Calculated results with some random noise added

Within approximate HSE06, a complex of aluminum at a gallium site and a gallium vacancy in wurtzite GaN is found to have a transition level above valence band (-2/-3) of 2.05 eV.